Estimated by a model fitted to DFT

ML-predicted r2SCAN+rVV10 predicts that R3m MoS2(0001) on R-3m TlBiS2(0001) has a work of separation (WoS) of 0.25 J/m2.
ML-predicted r2SCAN+rVV10 predicts that an Im-3m Ir3Ge7(110)/Pm-3m TmMg(110) junction has a work of separation (WoS) of 3.1 J/m2.
ML-predicted r2SCAN+rVV10 predicts that an Im-3m Fe(110)/P63mc MgTe(10-10) junction (remark: this method failed a lab check: work of separation) has a work of separation (WoS) of 1.24 J/m2.
ML-predicted r2SCAN+rVV10 predicts that a P63/mmc AlTi4N3(0001)/P4/mmm TaRu(110) junction has a work of separation (WoS) of 5.3 J/m2.
ML-predicted r2SCAN+rVV10 gives Pm-3m Ba3SnO(100) on P4/mmm NbRu(111) a work of separation (WoS) of 2.53 J/m2.
ML-predicted r2SCAN+rVV10 predicts that an I4/m Hf5Te4(110)/P4/mmm CuAu(101) junction has a work of separation (WoS) of 1.57 J/m2.
ML-predicted r2SCAN+rVV10 gives a P63/mmc AuSn(0001)/Im-3m K(110) junction a work of separation (WoS) of 1.16 J/m2.
ML-predicted r2SCAN+rVV10 gives a R-3m Ti8C5(01-12)/Pm-3m VRh3(100) junction a work of separation (WoS) of 4.26 J/m2.
ML-predicted r2SCAN+rVV10 predicts that a Pbam Y4C5(110)/Pnma Pt3Ge2(100) junction has a work of separation (WoS) of 2.94 J/m2.
ML-predicted r2SCAN+rVV10 predicts that a P21/m ZrS3(001)/Pn-3m Cu2O(110) junction has a work of separation (WoS) of 0.83 J/m2.
ML-predicted r2SCAN+rVV10 predicts that a Fm-3m Ag(100)/Fm-3m RbH(110) junction (remark: this method failed a lab check: work of separation) has a work of separation (WoS) of 0.78 J/m2.
ML-predicted r2SCAN+rVV10 predicts that P4/nmm TaMoN(001) on Fm-3m PbSe(100) (remark: this method failed a lab check: work of separation) has a work of separation (WoS) of 1.34 J/m2.
ML-predicted r2SCAN+rVV10 gives a P63/mmc LaSeF(10-10)/Fm-3m LaN(100) junction a work of separation (WoS) of 0.52 J/m2.
ML-predicted r2SCAN+rVV10 gives an I41/amd TaBO4(110)/Cmcm InVO4(001) junction a work of separation (WoS) of 2.21 J/m2.
ML-predicted r2SCAN+rVV10 gives a Pm-3m TmTl(111)/Fd-3m Ge(111) junction (remark: this method failed a lab check: work of separation) a work of separation (WoS) of 2.12 J/m2.
ML-predicted r2SCAN+rVV10 predicts that a Fm-3m Rh(111)/Pnma Rb2ZnCl4(001) junction (remark: this method failed a lab check: work of separation) has a work of separation (WoS) of 0.49 J/m2.
ML-predicted r2SCAN+rVV10 gives an I4/mcm W2B(001)/I-42d ZnSnP2(100) junction (remark: this method failed a lab check: work of separation) a work of separation (WoS) of 3.36 J/m2.
ML-predicted r2SCAN+rVV10 predicts that a K(110)/ZrO2-terminated BaZrO3(001) stack (remark: this method failed a lab check: a work of adhesion's change between two substrates) has an interfacial cleavage energy of 0.63 J/m2.
ML-predicted r2SCAN+rVV10 predicts that Cmcm InVO4(010) on I41/a BaMoO4(101) has a work of separation (WoS) of 0.57 J/m2.
ML-predicted r2SCAN+rVV10 gives a Fm-3m Al(111)/P4/mmm FeNi(001) junction a work of separation (WoS) of 3.75 J/m2.
ML-predicted r2SCAN+rVV10 predicts that a P4mm PbTiO3(100)/Fdd2 Au2O3(110) junction has a work of separation (WoS) of 2.1 J/m2.
ML-predicted r2SCAN+rVV10 gives an I4/mcm Mo2B(001)/P63/mmc Nb2AlC(0001) junction a work of separation (WoS) of 5.29 J/m2.
ML-predicted r2SCAN+rVV10 gives a P42/mnm CrO2(101)/P-3m1 Ni2In3(10-10) junction a work of separation (WoS) of 1.96 J/m2.
ML-predicted r2SCAN+rVV10 predicts that an I4/m Ti5Se4(100)/I4/mmm Pt2Si(112) junction has a work of separation (WoS) of 1.33 J/m2.